Learned estimates of DFT results for materials that may not exist (not calculations)

* crystalline ZrHfN₂/HfO₂ interface: ML-r²SCAN (remark: a learned potential made the glass) unrelaxed work of separation 1.65 J/m²
* largely disordered PtRh/HfO₂ interface, with 7 interfacial O atoms per nm²: ML-r²SCAN (remark: a learned potential made the glass) unrelaxed work of separation 1.83 J/m²
* Ta₃Mg/SiO₂ interface: ML-r²SCAN (remark: a learned potential made the glass) unrelaxed work of separation 1.63 J/m²
* In₃Pt/ZrO₂ interface: ML-r²SCAN (remark: a learned potential made the glass) unrelaxed work of separation 0.53 J/m²
* Os₃Zr/SiO₂ interface: ML-r²SCAN (remark: a learned potential made the glass) unrelaxed work of separation 1.82 J/m²
* crystalline Ti₃HfC₄/HfO₂ interface, with 2 interfacial O atoms per nm²: ML-r²SCAN (remark: a learned potential made the glass) unrelaxed work of separation 3.99 J/m²
* crystalline HfTaC₂/HfO₂ interface: ML-r²SCAN (remark: a learned potential made the glass) unrelaxed work of separation 2.04 J/m²
* Ru3Mo on amorphous SiO2: ML-r²SCAN (remark: a learned potential made the glass) unrelaxed work of separation 1.09 J/m²
* crystalline OsRu on amorphous HfSiO4 with 7 O/nm² between them: ML-r²SCAN (remark: a learned potential made the glass) unrelaxed work of separation 0.72 J/m²
* Ti3Pd on amorphous SiO2: ML-r²SCAN (remark: a learned potential made the glass) unrelaxed work of separation 2.65 J/m²
* crystalline Nb3YN4 on amorphous ZrO2: ML-r²SCAN (remark: a learned potential made the glass) unrelaxed work of separation 2.32 J/m²
* Lu₃Zn/ZrO₂ interface, with 4.5 interfacial O atoms per nm²: ML-r²SCAN (remark: a learned potential made the glass) unrelaxed work of separation 4.81 J/m²
* Ru₃Al/ZrO₂ interface: ML-r²SCAN (remark: a learned potential made the glass) unrelaxed work of separation 2.34 J/m²
* Hf3Y on amorphous ZrO2 with 2 O/nm² between them: ML-r²SCAN (remark: a learned potential made the glass) unrelaxed work of separation 4.43 J/m²
* crystalline Nb₃W/HfO₂ interface, with 2 interfacial O atoms per nm²: ML-r²SCAN (remark: a learned potential made the glass) unrelaxed work of separation 3.21 J/m²
* crystalline Nb₃Re/HfSiO₄ interface: ML-r²SCAN (remark: a learned potential made the glass) unrelaxed work of separation 2.35 J/m²